Machine-learning estimates, not calculations

Task: estimate the ML-predicted HSE06 result for interstitial lithium beside fluorine substituting for oxygen in monoclinic ZrO2 (remark: shallow levels aren't counted).
Answer: transition level above valence band (+1/0) 4.81 eV